| Formula | Symmetry | Case | Functional | Tensile surface stress averaged over directions [N/m] |
|---|---|---|---|---|
| strontium titanate (SrTiO3) | P2_1/m | (001) slab | ML-r2SCAN | 0.8 |
| Mo | P63/mmc | (0001) surface | ML-r2SCAN | 2.6 |
| RuRe(PO4)2 | C2/m | (11-1) surface | ML-r2SCAN | 0.7 |
| Ta6Ge2CS3(10-10) surface | P6_3/mmc | - | ML-r2SCAN | 1.6 |
| Hf6As5(131) surface | C2/m | - | ML-r2SCAN | 2.2 |
| N6H3B3F9K3(010) surface | P-1 | - | ML-r²SCAN+rVV10 | 0.1 |
| RhSrC4(001) surface | Pmma | - | ML-r2SCAN | 0.4 |
| CaFe2Ge2 | I4/mmm | (107) surface | ML-r2SCAN | 0.2 |
| scheelite-type zirconium germanate(101) surface | - | - | ML-r2SCAN | 0.2 |
| BaCu2B2O6(001) surface | I4/mcm | - | ML-r2SCAN | -0.5 |
| SnGa4Cu3La2(112) surface | P-4m2 | - | ML-r2SCAN | 1.2 |
| tin telluride (SnTe) | P2_12_12_1 | (100) slab | ML-r²SCAN+rVV10 | 0.2 |